Machine-learning estimates, not calculations

formula, functional, remark, result
hexagonal WS2(0001) with an A15 Nb3Au(111) overlayer, ML-predicted r2SCAN+rVV10, this method failed a lab check: work of separation, work of separation (WoS) 1.3 J m⁻²
α-V3S(110) with an orthorhombic IrGe(001) overlayer, ML-predicted r2SCAN+rVV10, -, work of separation (WoS) 3.1 J m⁻²
tetragonal LaOF(101) with an orthorhombic IrGe(101) overlayer, ML-predicted r2SCAN+rVV10, this method failed a lab check: work of separation, work of separation (WoS) 1 J m⁻²
hexagonal Ho(0001) with a CaCu5-type YCo5(0001) overlayer, ML-predicted r2SCAN+rVV10, -, work of separation (WoS) 4 J m⁻²
A15 Nb3Te(100) with an orthorhombic NiGe(001) overlayer, ML-predicted r2SCAN+rVV10, -, work of separation (WoS) 3.4 J m⁻²
tetragonal V3B2(201) with a fcc Al(110) overlayer, ML-predicted r2SCAN+rVV10, -, work of separation (WoS) 3.3 J m⁻²
Al3Sc(111) on Ga-ended Ti2GaC(0001) (211 MAX structure), ML-predicted r2SCAN+rVV10, "this method has passed no lab check, and failed one on pairs that react", interfacial cleavage energy 2.5 J m⁻²
tetragonal ZrAl3(001) with an antiperovskite Ti3InN(100) overlayer, ML-predicted r2SCAN+rVV10, -, work of separation (WoS) 4 J m⁻²
P4mm BaTiO3(210) on I-42d CuGaTe2(110), ML-predicted r2SCAN+rVV10, -, work of separation (WoS) 0.8 J m⁻²
P63/mmc MoS2(0001) on P-3m1 MgAl2C2(0001), ML-predicted r2SCAN+rVV10, -, work of separation (WoS) 0.5 J m⁻²
orthorhombic Cs2Se3(010) with an orthorhombic FeP2(101) overlayer, ML-predicted r2SCAN+rVV10, -, work of separation (WoS) 0.6 J m⁻²
bcc Na(110) with a cubic TaIr3(111) overlayer, ML-predicted r2SCAN+rVV10, -, work of separation (WoS) 1.7 J m⁻²
cubic GaSb(110) with a rhombohedral Ni3Se2(01-12) overlayer, ML-predicted r2SCAN+rVV10, this method failed a lab check: work of separation, work of separation (WoS) 1.2 J m⁻²
P-6m2 NbN(10-11) on Pbcn Mo2C(111), ML-predicted r2SCAN+rVV10, -, work of separation (WoS) 4.3 J m⁻²
orthorhombic PtSi(100) with a cubic V3Sb(100) overlayer, ML-predicted r2SCAN+rVV10, -, work of separation (WoS) 3.4 J m⁻²
tetragonal NbTe4(100) with a tetragonal TaTe4(100) overlayer, ML-predicted r2SCAN+rVV10, -, work of separation (WoS) 0.4 J m⁻²